Estimates for ideal, clean interfaces

Pm-3n W(111) on Fm-3m LaH2(111) was studied in surrogate r2SCAN+rVV10, where its work of separation equals 3.15 J/m².

Within surrogate r2SCAN+rVV10, a hexagonal WN(10-12)/rock-salt InTe(110) stack is found to have a work of separation of 2.29 J/m².

a cubic CdS(110)/kesterite Cu$_2$ZnGeTe$_4$(100) stack was studied in surrogate r2SCAN+rVV10, where its work of separation equals 0.48 J/m².

a cubic V$_3$Sn(100)/cubic BAs(110) stack was studied in surrogate r2SCAN+rVV10 (remark: this method failed a lab check: work of separation), where its work of separation equals 2.56 J/m².

the Cr(110)/BaWO$_4$(001) interface was studied in surrogate r2SCAN+rVV10 (remark: this method failed a lab check: a work of adhesion's change between two substrates), where its work of separation equals 1.4 J/m².

P21/m Bi2In4S9(001) on Cmm2 V2MoO8(010) was studied in surrogate r2SCAN+rVV10, where its work of separation equals 0.94 J/m².

Within surrogate r2SCAN+rVV10, a hexagonal Sr(10-11)/hexagonal AuSn(10-10) stack is found to have a work of separation of 2.09 J/m².

Within surrogate r2SCAN+rVV10, P63/mcm Zr5Si3(0001) on I4/mmm La2O2Te(101) (remark: this method failed a lab check: work of separation) is found to have a work of separation of 1.62 J/m².

Within surrogate r2SCAN+rVV10, a TiSi$_2$(010) (Fddd)/trigonal CaMg$_2$Bi$_2$(10-11) stack (remark: this method failed a lab check: work of separation) is found to have a work of separation of 1.11 J/m².

Within surrogate r2SCAN+rVV10, a D88 Ti$_5$Si$_3$(10-11)/zircon-type TbPO$_4$(100) stack (remark: this method failed a lab check: work of separation) is found to have a work of separation of 1.47 J/m².

Within surrogate r2SCAN+rVV10, a cubic LaPd$_3$(100)/tetragonal InGaAs$_2$(001) [zincblende (100)] stack (remark: this method failed a lab check: work of separation) is found to have a work of separation of 2 J/m².

P42/mnm MgF2(100) on C2/m Sc2Si2O7(110) was studied in surrogate r2SCAN+rVV10, where its work of separation equals 1 J/m².

Within surrogate r2SCAN+rVV10, an α-V$_3$S(110)/tetragonal TaP(101) stack is found to have a work of separation of 3.13 J/m².

Within surrogate r2SCAN+rVV10, a cubic ZrRu(100)/tetragonal SrO$_2$(001) stack (remark: this method failed a lab check: work of separation) is found to have a work of separation of 7.46 J/m².

the Mg(0001)/TiAl-terminated Ti$_3$AlN(111) interface was studied in surrogate r2SCAN+rVV10 (remark: this method has passed no lab check, and failed one on pairs that react), where its work of separation equals 2.19 J/m².

Ag(001) on TiSi(110) (FeB structure) was studied in surrogate r2SCAN+rVV10 (remark: this method has passed no lab check, and failed one on pairs that react), where its work of separation equals 2 J/m².

Fm-3m Pd(110) on Pm-3m Pd3Sn(100) was studied in surrogate r2SCAN+rVV10, where its work of separation equals 3.16 J/m².

Within surrogate r2SCAN+rVV10, a monoclinic Pd$_7$Se$_2$(001)/orthorhombic InVO$_4$(011) stack (remark: this method failed a lab check: work of separation) is found to have a work of separation of 1.13 J/m².

Within surrogate r2SCAN+rVV10, a tetragonal Nb$_4$N$_5$(100)/rhombohedral CuGaO$_2$(01-12) stack (remark: this method failed a lab check: work of separation) is found to have a work of separation of 1.21 J/m².

a B2 HoRh(110)/orthorhombic TiSi(210) stack was studied in surrogate r2SCAN+rVV10, where its work of separation equals 2.81 J/m².

Within surrogate r2SCAN+rVV10, a hexagonal Ho(0001)/cubic GaN(110) stack (remark: this method failed a lab check: work of separation) is found to have a work of separation of 3.07 J/m².

a cubic SrHg(110)/CrB-type NiB(010) stack was studied in surrogate r2SCAN+rVV10, where its work of separation equals 2.07 J/m².

an orthorhombic TiGe$_2$(111)/orthorhombic KO(110) stack was studied in surrogate r2SCAN+rVV10 (remark: this method failed a lab check: work of separation), where its work of separation equals 0.69 J/m².

a tetragonal CoSn$_2$(101)/tetragonal CuInSe$_2$(101) stack was studied in surrogate r2SCAN+rVV10 (remark: this method failed a lab check: work of separation), where its work of separation equals 0.79 J/m².